Calculated results with some random noise added

Compound; Space group; System; Functional; Remark; Result
3C-SiC; F-43m; Mo_i migration, +1 charge state, unpaired electrons: 1; approximate r²SCAN; -; migration barrier for 3D diffusion 2.24 eV
HfO2; Pca21; N on O's site next to Ta on Hf's site; approximate HSE06; "some electrons of N_O–Ta_Hf(-4) may be the host's own; some electrons of N_O–Ta_Hf(-5) may be the host's own; N_O–Ta_Hf(-5) may not be converged"; (4-/5-) level relative to the valence band maximum 5.69 eV
wurtzite GaN; P6_3mc; magnesium at the gallium position complexed with carbon at the nitrogen position; approximate HSE06; the host may rearrange around C_N(+3); association energy (C_N³⁺ + Mg_Ga⁰ + h⁺ -> (C_N-Mg_Ga)⁴⁺, isolated defects minus complex) 3.27 eV
c-BN; -; vacancy on the nitrogen sublattice complexed with silicon at the boron position; approximate HSE06; v_N can rearrange into a lower defect; association energy (Si_B⁺ + V_N⁺ -> (Si_B-V_N)²⁺, isolated defects minus complex) 0.7 eV
corundum (Al2O3); -; carbon at the oxygen position; approximate HSE06; "C_O(+6) may not be converged; C_O(+4) may not be converged"; (6+/4+) level relative to the valence band maximum 1.15 eV
monoclinic ZrO2; P2_1/c; yttrium at the zirconium position; approximate HSE06; the host may rearrange around Y_Zr(+1); (+/0) level relative to the valence band maximum 0.2 eV
β-Ga2O3; -; indium at the gallium position complexed with aluminum at the gallium position; approximate HSE06; -; association energy (Fermi level at the conduction band minimum, isolated defects minus complex) 0.05 eV